Machine-learning estimates, not calculations

Within ML-HSE06, Ga on Si's site next to N on Si's site in 4H-SiC (P63mc) is found to have a binding energy Eb (neutral defects, positive = bound) of 2.48 eV.
Within ML-predicted HSE06, a pair made of Mg at the Al position and a native Al interstitial in zinc-blende AlAs is found to have a binding energy Eb (Fermi energy at the valence band edge, positive = bound) of 1.66 eV.
A pair made of Fe at the Ga position and Te at the O position in monoclinic Ga₂O₃ was studied in ML-estimated HSE06, where its binding energy Eb (Fermi level at the host's own trapped hole's level, positive = bound) equals 0.45 eV.
A pair made of Ca at the In position and a vacancy on the O sublattice in bixbyite In₂O₃ (Ia3̄, no. 206) was studied in ML-HSE06, where its binding energy Eb (Fermi energy at mid-gap, positive = bound) equals 1.02 eV.
Within ML-estimated HSE06, Be on Si's site next to O on N's site in β-Si3N4 (P63/m) is found to have a binding energy Eb (neutral defects, positive = bound) of 5.22 eV.
A pair made of Te at the O position and a Ni interstitial in rutile (TiO₂) was studied in surrogate HSE06, where its binding energy Eb (Te_O•• + Niᵢ•• -> (Te_O-Niᵢ)••••, positive = bound) equals 0.16 eV.
A pair made of N at the O position and Ti at the Ge position in tetragonal GeO₂ was studied in surrogate HSE06, where its binding energy Eb (N_O••••• + Ti_Ge× -> (N_O-Ti_Ge)•••••, positive = bound) equals 0.2 eV.
A pair made of Mn at the Ga position and a Li interstitial in zinc-blende GaAs was studied in estimated HSE06, where its binding energy Eb (Mn_Ga′ + Liᵢ• -> (Mn_Ga-Liᵢ)×, positive = bound) equals 0.45 eV.